Machine-learning estimates, not calculations

| Compound | Case | Method | Result |
|---|---|---|---|
| zinc-blende SiGe | vanadium incorporated on the Ge sublattice neighboring Sn incorporated on the Ge sublattice, atomically ordered alloy | estimated HSE06 | binding energy Eb for neutral pair from neutral constituents (energy released on pairing) 0.07 eV |
| cubic indium oxide | O_i-Ta_In associate | ML-predicted HSE06 | binding energy Eb for Ta_In (q = +2) + O_i (q = -2) → (Ta_In–O_i) (q = 0) (energy released on pairing) 2.27 eV |